Machine-learning estimates, not calculations

1. HfSiO4 in I41/amd, I_O substitutional defect with a single Sn atom replacing Hf as its nearest neighbour: ML-predicted HSE06 binding energy associated with I_O(+1) + Sn_Hf(-2) → I_O–Sn_Hf(-1) 1.59 eV
2. ZrSiO4 in I41/amd, nearest-neighbor pair of In in place of one Zr atom and F on the O site: ML-HSE06 (remark: shallow levels aren't counted) +1/0 transition level relative to the CBM (downward) 6.31 eV
3. anatase TiO2 in I41/amd, interstitial H paired with substitutional K on the Ti site at nearest-neighbour distance: surrogate HSE06 (remark: shallow levels aren't counted) transition level for +1/0 relative to the VBM 1.1 eV
4. 4H-SiC, B_Si-I_C complex: surrogate HSE06 binding energy (positive if they attract) (Fermi level at the conduction band's bottom) 1.43 eV
5. low quartz (SiO2), substitutional Ga on the Si site immediately neighbouring Ga on the O sublattice: ML-estimated HSE06 (remark: shallow levels aren't counted) ε(-1/-2) above the valence band maximum 6.08 eV
6. diamond cubic Si, substitutional F on the Si site adjacent to an extra Cl atom between lattice sites: ML-predicted HSE06 binding energy (positive if they attract) (F_Si(+1) + Cl_i(+1) → F_Si–Cl_i(+2)) 1.72 eV
7. monoclinic HfO2 in P21/c, complex of silicon in place of one hafnium atom and interstitial carbon: estimated HSE06 (remark: shallow levels aren't counted) transition level below conduction band (-3/-4) 0.16 eV
8. orthorhombic Si2N2O, Zr on Si's site next to interstitial N: ML-predicted HSE06 neutral complex dissociation energy 0.49 eV